# Values estimated by a neural network (not calculations)

Calculations on Xe(111) covered by hexagonal ZnS(0001)B [4H polytype] with ML-r²SCAN+rVV10 yield a shortest distance across of 3.73 Å.
With ML-r²SCAN+rVV10, we obtain for Sb2TeSe2(0001) covered by SrF2(110) a shortest distance across of 3.33 Å.
With ML-r²SCAN+rVV10, we obtain for SiSe2(010) covered by LaCd(111), fit 2 a shortest distance across of 2.78 Å.
With ML-r²SCAN+rVV10, we obtain for Fm-3m CdF2(111) on C2/c SrAl4O7(110) a shortest distance across of 1.75 Å.
Calculations on Pmn21 Ag3PS4(110) on R-3m MgCN2(01-12) with ML-r²SCAN+rVV10 yield a shortest distance across of 2.41 Å.
With ML-r²SCAN+rVV10, we obtain for LiF(100) covered by NbIr(110) a shortest distance across of 2.31 Å.
Calculations on Pnnm FeP2(010) on Fm-3m Rb2PbCl6(110) with ML-r²SCAN+rVV10 yield a shortest distance across of 2.07 Å.
With ML-r²SCAN+rVV10, we obtain for t-HfO2(100) covered by NbRuSb(110) a shortest distance across of 1.99 Å.
Calculations on R-3m Y2C(10-14) on Aem2 Bi2TeO5(100), fit 2 with ML-r²SCAN+rVV10 yield a shortest distance across of 2.07 Å.
With ML-r²SCAN+rVV10, we obtain for Sb2Se3(100) covered by KCl(110) a shortest distance across of 3.22 Å.
With ML-r²SCAN+rVV10, we obtain for monoclinic BiVO4(010) covered by Si2N2O(110) a shortest distance across of 1.68 Å.
With ML-r²SCAN+rVV10, we obtain for Pm-3m NdHg(111) on F-43m GaP(100) a shortest distance across of 2.66 Å.
With ML-r²SCAN+rVV10, we obtain for MgI2(0001) covered by Pt3Te4(0001) a shortest distance across of 3.86 Å.
With ML-r²SCAN+rVV10, we obtain for NaLuS2(0001) covered by Au(100) a shortest distance across of 2.96 Å.
Calculations on Fm-3m NaCl(100) on P2/c ScNbO4(110) with ML-r²SCAN+rVV10 yield a shortest distance across of 2.29 Å.
With ML-r²SCAN+rVV10, we obtain for ZrB12(100) covered by WB(001) a shortest distance across of 1.71 Å.